formula	symmetry	system	theory	electron work function [eV]
Sc4C2F(011) surface	Imma	-	ML-r2SCAN	3.30
Fe5ZnB2(001) surface	I4/mcm	-	ML-r2SCAN	4.29
Ni2IrZn	Pmm2	(001) surface	ML-PBEsol	4.75
KSc2B2O2(0001) surface	R-3m	-	ML-r2SCAN	2.67